# A fitted model's guesses for real and hypothetical materials

* interface between ZrRh$_{3}$ and AlP (001): ML-r²SCAN interfacial energy 0.11 J/m²